Estimates for ideal, clean interfaces

At the ML-r2SCAN+rVV10 level, P6/mmm HfB2(0001) on R-3m Ti5Al2C3(0001) shows a work of separation of 8.4 J/m².
At the ML-r2SCAN+rVV10 level, CaHCl(001) [P4/nmm] on SbI3(10-11) [R-3] shows a work of separation of 0.2 J/m².